{"compound": "Ca4CuBiS3", "space_group": "P-421m, #113", "method": "ML-r2SCANh", "formation energy per atom [eV/atom]": -1.7}
{"compound": "Ti4Sn2B3", "space_group": "R-3m", "system": "(01-18) surface", "method": "ML-r2SCAN", "E_surf [J/m^2]": 1.9}
{"compound": "K2AgInCl6", "space_group": "P21/c", "method": "ML-r2SCAN+U+rVV10", "formation energy per atom [eV/atom]": -1.6}
{"compound": "fcc silver(111)/rock-salt nickel oxide (100) stack", "method": "ML-r2SCAN+rVV10 with HSE06 band edges", "remark": "this method failed a lab check", "electron Schottky barrier [eV]": 2.6}
{"compound": "monolayer TiS3 on Ga(010)", "method": "ML-r2SCAN+rVV10 with HSE06 band edges", "remark": "this method failed a lab check", "electron Schottky barrier [eV]": 0.2}
{"compound": "Sr9Cr4Sn3Se8O16", "space_group": "R3m, #160", "method": "ML-r2SCAN+rVV10", "bulk modulus [GPa]": 73}
{"compound": "CaGeN", "space_group": "P4/nmm, #129", "method": "ML-r2SCAN+rVV10", "formation energy per atom [eV/atom]": -0.8}
{"compound": "aluminum antimonide/In0.9375Ga0.0625As0.5P0.5 heterojunction, pseudomorphic on InAs(001)", "method": "ML-HSE06 + spin-orbit coupling", "remark": "this method failed a lab check", "CBO (second layer − the first layer) [eV]": -1.1}
{"compound": "Ca2La3Ga5", "space_group": "Ibam, #72", "method": "ML-r2SCAN", "plasma energy [eV]": 1.8}
{"compound": "Hf2PSe2 in bilayer form", "method": "ML-r2SCAN+rVV10", "remark": "this method failed a lab check", "W_sep [J/m^2]": 0.34}
{"compound": "Zr2Ag on Si(111), with segregated Er", "method": "ML-r2SCAN with HSE06 band edges", "remark": "this method failed a lab check; 4f levels left out", "electron Schottky barrier [eV]": 0.2}
{"compound": "SmThAl5CoPt12", "space_group": "C2", "method": "ML-r2SCAN", "plasma energy [eV]": 2.7}